We used a machine-learned model to estimate what the named method would give for every value below; these are not calculations or measurements. Some random noise has been added.

The predicted defect-pair binding energy for a complex of Sc at an interstitial site and one Fe atom in an interstitial position at nearest-neighbour separation in Si (Fd-3m) (remark: all defects neutral), using estimated HSE06, is 1.55 eV.
Method: estimated HSE06; property: pair binding energy; structure: Ru occupying one Si site and an extra C atom between lattice sites side by side in SiGe (remark: all defects neutral); value: about 1.51 eV.
At the estimated HSE06 level, the binding energy of the added interstitial for a single S interstitial attached to a complex of one vacancy and one Te on adjoining lattice sites in Ge (Fd-3m) (remark: all defects neutral) is 3.0 eV.
The trapping energy (energy released when the neutral cluster binds one more neutral interstitial) that estimated HSE06 assigns to silicon containing a single Ni interstitial attached to the dopant-decorated vacancy Be3V is 1.6 eV.
Entry for Pt at an interstitial site paired with Ni on a host lattice site at nearest-neighbour distance in Ge (remark: all defects neutral): estimated HSE06 binding energy = about 1.9 eV.
Using estimated HSE06, we find that the overall binding energy for the vacancy-dopant cluster S2Al2V in Si (Fd-3m) (remark: all defects neutral) is about 7.6 eV.
Checked the estimated HSE06 interstitial trapping energy (energy before capture minus energy after, neutral charge states throughout) for an extra W atom between lattice sites attached to a vacancy whose nearest neighbours include four Be in silicon and got about 2.7 eV.
If you need the pairing energy (isolated neutral defects minus neutral pair, positive if bound) for Bi on the Ge sublattice next to one Na atom in place of a host Ge atom in SiGe, estimated HSE06 gives 2.4 eV.
The estimated HSE06 data give the pair binding energy for a defect pair in Ge (Fd-3m) with S on a host lattice site next to the Ru_i defect (remark: all defects neutral) as about 2.2 eV.
With estimated HSE06, the binding energy (drop in energy from two distant neutral defects to one neutral pair) for a single Sr atom replacing Ge directly beside a single Ag atom replacing Ge in SiGe, ordered as zinc blende (the real alloy is random) is 1.2 eV.
For the interstitial binding energy (relative to the existing neutral cluster and a distant neutral interstitial, positive if bound) of germanium containing the Cu interstitial attached to the Zn3V complex, estimated HSE06 yields about 2.1 eV.
We consider Ge (Fd-3m) containing the Cr_i defect attached to the vacancy-centred SbV cluster, for which the estimated HSE06 trap binding energy (last interstitial only, all species neutral, positive if trapped) is about 2.97 eV.
For the F-on-Ge substitution adjacent to substitutional Hf on the Si site in SiGe (F-43m), the complex binding energy (sum of the two neutral formation energies minus that of the neutral pair) at the estimated HSE06 level of theory is about 3.1 eV.
For a single Hf interstitial attached to a vacant site bordered by one In in substitutional positions in silicon (remark: all defects neutral), estimated HSE06 gives the incremental interstitial binding energy as about 2.8 eV.
With exchange and correlation described by estimated HSE06, the neutral-state binding energy for the 1NN complex of an extra Ag atom between lattice sites with an extra Ta atom between lattice sites in silicon is 0.9 eV.
Estimated HSE06 puts the pair stabilization energy (energy saved by combining two neutral defects into a neutral complex) for interstitial Co as a nearest neighbour of substitutional Se on the Si site in SiGe, ordered as zinc blende (the real alloy is random) at 0.6 eV.
